# Machine-learning estimates for materials that may not exist (not calculations)

Formula, Space group, Case, Method, Remark, Result
Cr2C, P-3m1, -, ML-r2SCAN, -, electron-phonon resistivity at 300 K 35.4 μΩ·cm
amorphous La47Al39Ta9Si5 oxide, -, -, ML-r2SCAN, a learned potential made the glass, static dielectric constant 17.2
C20H28Cl2MnN8O12, P-1, -, ML-r²SCAN+rVV10, -, estimated band-gap energy 1.64 eV
Re(0001) on Li2O(111) (antifluorite structure), -, -, ML-r²SCAN+rVV10 with HSE06 band edges, -, φBn 5.10 eV
V2CBi, P63/mmc, -, ML-r2SCAN, -, electron-phonon resistivity at 300 K 31.7 μΩ·cm
Cd2SbP2Cl, C2/c, -, ML-r²SCAN+rVV10, -, incompressibility 44.7 GPa
MgNiPt6, P4/mmm, -, ML-PBEsol, -, electron-phonon resistivity at 300 K 19.0 μΩ·cm
"film of FePt(100) [P4/mmm] on NbP(101) [I41md], lattice match 2", -, -, ML-r²SCAN+rVV10, this method failed a lab check, W_sep 3.83 J m⁻²
ZrNp2Rb2S6, C2/m, -, ML-HSE06+D3, -, formation energy -1.86 eV per atom
AgCuCdGeSe4, I-4, Ir on Ge's site, ML-r²SCAN+rVV10 with HSE06 band edges, further charges may be stable, donor level (+1/0) above Ev 0.47 eV
monolayer WSe2/TaS2, -, -, ML-r²SCAN+rVV10 with HSE06 band edges, this method failed a lab check, φBn 1.94 eV
CdLaCaNaF8, I-4m2, (001) slab, ML-r2SCAN, -, specific surface energy 0.58 J m⁻²
Am4OBr6, P63mc, -, ML-r2SCAN, -, mean linear CTE at room temperature 20.2 ppm/K
"melt-quenched amorphous SiO2–B2O3–GeO2 (86.3 mol% SiO2, 5.3 mol% B2O3, 8.4 mol% GeO2)", -, -, ML-r²SCAN+rVV10, a learned potential made the glass, formation energy E_f -2.83 eV per atom
Hg2CdTe3, Immm, -, ML-r²SCAN+rVV10, -, incompressibility 53 GPa
"junction between ZnxCd1−xSe (x = 0.6875) and Zn0.5625Cd0.1875Mg0.25S0.3125Se0.6875, strained to Zn0.875Cd0.125Se (001)", -, -, ML-HSE06 + SOC, this method failed a lab check, valence band offset (Zn0.6875Cd0.3125Se relative to Zn0.5625Cd0.1875Mg0.25S0.3125Se0.6875) 0.39 eV
Ga3Sc4Ba2C3, Cmcm, (310) slab, ML-r2SCAN, -, workfunction 2.76 eV
SnP4O12, C2/c, -, ML-r2SCAN, -, me* 0.82 m0
chalcopyrite CdSiSb2, -, P incorporated on the Si sublattice, ML-r²SCAN+rVV10 with HSE06 band edges, further charges may be stable, acceptor level (0/-1) above Ev 0.80 eV
Li3O4, Cmmm, (201) slab, ML-r²SCAN+U, -, ionization energy 4.78 eV
amorphous Si75B16H9 at 2.714 g/cm³, -, -, ML-r²SCAN+rVV10, a learned potential made the glass, formation energy E_f 0.32 eV per atom
"junction between BaTiO3 and LaScO3, strained to SmGaO3 (001)", -, -, an ML model of a dielectric-dependent hybrid + SOC, this method failed a lab check, valence band offset (BaTiO3 relative to LaScO3) 0.17 eV
AlSiP3, Pnma, "As incorporated on the P sublattice, optimal growth conditions for forming the defect", ML-r²SCAN with HSE06 band edges, further charges may be stable, E_form (EF at midgap) 0.13 eV
NiPtSbS2, Cmc21, (110) surface, an ML model of the study of adsorption in HSE06+D4 (starting from r²SCAN+rVV10's structures), -, energy of adsorption of CO from the D4-corrected HSE06 hybrid functional -1.22 eV